Approximate values: calculated results with some random noise added.

For Ti migration by the interstitial mechanism in HfO2 (Pca21, polar orthorhombic, charge +2, unpaired electrons: 2) (remark: r2SCAN's barrier changed by +0.40 eV from the smaller supercell to the larger, so it may not be converged in the cell's size; If the spin changes on the way, to 0 unpaired electrons, the barrier in r2SCAN could be as low as 2.57 eV), we find the approximate DFT-HSE06 migration energy (Em) parallel to [0 0 1] to be about 3.06 eV.
If you need the migration barrier in all three dimensions for Fe hopping between interstitial positions in ordered zincblende GeSi (q = 0, unpaired electrons: 2) (remark: The search reached its limit of time before it had tried every likely hop, so a lower path is likelier than usual), approximate DFT-HSE06 gives 0.99 eV.
Our approximate DFT-r2SCAN estimate of the migration energy (Em) parallel to [1 0 1] for Co hopping between interstitial positions in monoclinic hafnia (q = +2, unpaired electrons: 1) (remark: If the spin changes on the way, to 3 unpaired electrons, the barrier in r2SCAN could be as low as 3.10 eV; If the spin changes on the way, to 3 unpaired electrons, the barrier in HSE06 could be as low as 2.89 eV) is 3.2 eV.
Approximate DFT-r2SCAN | Si hopping between interstitial positions in wurtzite gallium(III) nitride (q = +2) (remark: In r2SCAN a form with the displaced host atom further from the guest, or the host further rearranged, lies up to 0.3 eV below the lowest compact form) | (0 0 1) in-plane migration barrier | 1.64 eV
[approximate DFT-HSE06] The migration energy (Em) parallel to [0 0 1] for Zn hopping between interstitial positions in β-silicon nitride (q = 0) is 0.04 eV.
For vanadium migration by the interstitial mechanism in Al2O3 (C2/m, θ-phase, charge +2, unpaired electrons: 3) (remark: r2SCAN's barrier changed by +0.36 eV from the smaller supercell to the larger, so it may not be converged in the cell's size; By the program's test, r2SCAN's top is a crossing of two electronic states, and not a smooth saddle), approximate DFT-r2SCAN gives the migration energy (Em) parallel to [0 1 0] as about 0.7 eV.
Density functional theory with approximate DFT-r2SCAN puts the migration barrier in all three dimensions for Hf hopping between interstitial positions in corundum aluminum oxide (q = +4) (remark: 1 of the search's elastic bands or relaxations gave no result, which could hide a lower path) at about 4.71 eV.
The table lists the approximate DFT-HSE06 (0 0 1) in-plane migration barrier for W migration by the interstitial mechanism in GaN (P63mc, wurtzite, charge +2, unpaired electrons: 2) as 1.17 eV.
Question: For H migration by the interstitial mechanism in CdTe (F-43m, zinc-blende, charge -1), what is the migration barrier in all three dimensions in approximate DFT-r2SCAN? Answer: 0.72 eV.
Note on Br migration by the interstitial mechanism in Ge (Fd-3m, diamond-cubic, charge +1): migration barrier in all three dimensions with approximate DFT-r2SCAN is about 1.6 eV.
In approximate DFT-HSE06, the migration barrier in all three dimensions associated with Al hopping between interstitial positions in zircon-type hafnium orthosilicate (q = +1) is about 1.72 eV.
The value we adopt for the approximate DFT-HSE06 migration barrier in all three dimensions of In hopping between interstitial positions in garnet Y3Al5O12 (q = +1) is about 0.31 eV.
If approximate DFT-r2SCAN is used for Ge hopping between interstitial positions in 4H-silicon carbide (q = +2), the resulting (0 0 1) in-plane migration barrier is about 2.4 eV.
Evaluating the migration barrier in all three dimensions for Be hopping between interstitial positions in garnet Y3Al5O12 (q = +2) with approximate DFT-HSE06 gives about 1.35 eV.
Going by approximate DFT-HSE06, the (0 0 1) in-plane migration barrier for vacancy-assisted diffusion of substitutional Ca on Al sites in corundum aluminum oxide (q = -4) (remark: 2 of the search's elastic bands or relaxations gave no result, which could hide a lower path; The guest and the vacancy have formal charges of one sign, so they may repel, and be kept together only by the definition) should be about 2.9 eV.
We consider Ga migration by the interstitial mechanism in WS2 (P63/mmc, bulk 2H, charge +1) (remark: r2SCAN's barrier changed by -0.15 eV from the smaller supercell to the larger, so it may not be converged in the cell's size), for which the approximate DFT-r2SCAN (0 0 1) in-plane migration barrier is 1.56 eV.
The predicted migration barrier in all three dimensions for S hopping between interstitial positions in wurtzite aluminum nitride (q = 0), using approximate DFT-HSE06, is 1.46 eV.
